ML estimates for real and hypothetical materials (not simulated directly).

1. orthorhombic Ga2 O5 Si1 (space group Pnnm), (101) surface plane: ML-DFT-r2SCAN predicted surface band gap 3.9 eV
2. orthorhombic Br3 F3 K2 Tl1 (space group Ama2), (010) surface plane: ML-r²SCAN+rVV10 predicted surface band gap 0.9 eV